a-Al₂O₃ with a largely disordered BaY metal gate, interfacial oxygen 2 nm⁻² by ML-r2SCAN (remark: a learned potential made the glass; this method failed a lab check) → gate electrode EWF 3.1 eV